Machine-learning estimates, not calculations

monoclinic ZrO2 in P21/c, As on O's site next to N on O's site
functional: ML-HSE06 hybrid DFT
binding energy (positive if they attract) (Fermi level at mid-gap): 1.24 eV

alpha-Al2O3, Sn at the Al position adjacent to a Cr interstitial defect
functional: ML-predicted HSE06 hybrid DFT
binding energy (positive if they attract) (between neutral defects): 1.27 eV

h-BN in P6_3/mmc, Y at the B position adjacent to a Ni interstitial defect
functional: ML-estimated HSE06 hybrid DFT
binding energy (positive if they attract) (between neutral defects): 1.09 eV

rhombohedral LaAlO3 in R-3c, Sc at the La position adjacent to a Co interstitial defect
functional: ML-estimated HSE06 hybrid DFT
binding energy (positive if they attract) (Sc_La(0) + Co_i(+1) → Sc_La–Co_i(+1)): 0.51 eV

CaF2 in Fm-3m, N on F's site next to Ta on Ca's site
functional: ML-estimated HSE06 hybrid DFT
binding energy (positive if they attract) (Fermi level at mid-gap): 3.89 eV

cubic In2O3, La at the In position adjacent to Y at the In position
functional: ML-predicted HSE06 hybrid DFT
binding energy (positive if they attract) (La_In(+1) + Y_In(0) → La_In–Y_In(+1)): 0.08 eV

alpha-quartz SiO2 in P3_221, As at the Si position adjacent to Cu at the Si position
functional: surrogate HSE06 hybrid DFT
binding energy (positive if they attract) (As_Si(+1) + Cu_Si(-1) → As_Si–Cu_Si(0)): 1.63 eV

monoclinic HfO2 in P2_1/c, Ca at the Hf position adjacent to a Mn interstitial defect
functional: ML-HSE06 hybrid DFT
binding energy (positive if they attract) (Ca_Hf(-2) + Mn_i(+2) → Ca_Hf–Mn_i(0)): 1.51 eV